Surrogate-model predictions (not first-principles results):

| formula | theory | result |
|---|---|---|
| junction between AlAs1−xPx (x = 0.3125) and AlAs1−xSbx (x = 0.625) on AlAs0.125P0.875(001) | ML-HSE06 with spin–orbit coupling | estimated band gap of AlAs0.6875P0.3125 1.85 eV |
| junction between In0.125Al0.125Ga0.75As and AlxGa1−xAs (x = 0.6875) on AlAs(001) | ML-HSE06 with spin–orbit coupling | estimated band gap of In0.125Al0.125Ga0.75As 1.27 eV |
| junction between InxAl1−xAs (x = 0.25) and HgxMg1−xS (x = 0.6875) on AlP0.8125Sb0.1875(001) | ML-HSE06 with spin–orbit coupling | estimated band gap of In0.25Al0.75As 1.67 eV |
| junction between InAs1−xPx (x = 0.5) and AlAs1−xSbx (x = 0.5) on InP(001) | ML-HSE06 with spin–orbit coupling | estimated band gap of InAs0.5P0.5 0.82 eV |
| junction between InxGa1−xSb (x = 0.25) and In0.25Al0.75As0.5625Sb0.4375 on InAs(001) | ML-HSE06 with spin–orbit coupling | estimated band gap of In0.25Ga0.75Sb 0.406 eV |
| ZnSe/In0.0625Al0.4375Ga0.5P0.75Sb0.25 on Zn0.6875Cd0.3125Se(001) | ML-HSE06 with spin–orbit coupling | estimated band gap of ZnSe 2.08 eV |
| junction between InxGa1−xAs (x = 0.75) and In0.5625Al0.4375As0.25P0.75 on InP(110) | ML-HSE06 with spin–orbit coupling | estimated band gap of In0.75Ga0.25As 0.471 eV |
| junction between In0.1875Al0.75Ga0.0625As and Ge on AlAs(110) | ML-HSE06 with spin–orbit coupling | estimated band gap of In0.1875Al0.75Ga0.0625As 1.78 eV |
| junction between AlSb and InAs0.3125P0.4375Sb0.25 on AlP0.875Sb0.125(001) | ML-HSE06 with spin–orbit coupling | estimated band gap of AlSb 0.58 eV |
| junction between InxGa1−xP (x = 0.75) and GaAs1−xSbx (x = 0.3125) on In0.8125Ga0.1875P(001) | ML-HSE06 with spin–orbit coupling | estimated band gap of In0.75Ga0.25P 1.52 eV |
| junction between InxGa1−xP (x = 0.1875) and AlxGa1−xAs (x = 0.75) on GaAs(001) | ML-HSE06 with spin–orbit coupling | estimated band gap of In0.1875Ga0.8125P 1.85 eV |
| junction between Zn0.25Mg0.75S0.4375Te0.5625 and Zn0.375Mg0.625Se0.375Te0.625 on CdSe(001) | ML-HSE06 with spin–orbit coupling | estimated band gap of Zn0.25Mg0.75S0.4375Te0.5625 2.59 eV |